Properties predicted by machine learning for known or invented materials (not simulated directly)

With ML-r²SCAN, we obtain for the (11-23) surface of ErAl3(BO3)4 [R32] (from the bulk band edges) (remark: 4f levels left out) an electron affinity (EA) of 1.44 eV. With ML-r²SCAN+rVV10, we obtain for the (103) Sr$_{4}$P$_{2}$O surface [I4/mmm, No. 139] (from the bulk band edges) an electron affinity (EA) of 0.40 eV.